compound  symmetry  theory  effective mass of a hole (m*h) [mₑ]
LiTl2PaSe4  P2/m  ML-r2SCAN+rVV10  0.56
Cs6Ta3Ag3Te4S8  P1  ML-r2SCAN+rVV10  2.28
Ba4As2S  I-42d  ML-r2SCAN+rVV10  0.89
Ba3V2Fe2Ge4O19  Pm  ML-r2SCAN+U+rVV10  8.2
Y17Zr6TiO36  P1  ML-r2SCAN  13.1
Fr2VBr5F  I4mm  ML-r2SCAN+U+rVV10  3.22
K2Pb3NpS6  C2/m  ML-r2SCAN+rVV10  1.31
BiTi6O15  P1  ML-r2SCAN+U  6.3
ZnPt3O7  P6_3  ML-r2SCAN  4.4
yavapaiite-type SrGe(PO4)2  C2/m  ML-r2SCAN  2.08
AlCrF6  Fm-3m  ML-r2SCAN+U  6.5
Si2SSe3  Cm  ML-r2SCAN+rVV10  1.85
FeTiNiF6  C2/c  ML-r2SCAN+U  28.9
CoFe7Si4O16  Pc  ML-r2SCAN+U  30.0
BaSr3Ga9Te4S12  P6_3/mmc  ML-r2SCAN+rVV10  3.7
La8Y4Sn9O36  Cc  ML-r2SCAN  5.0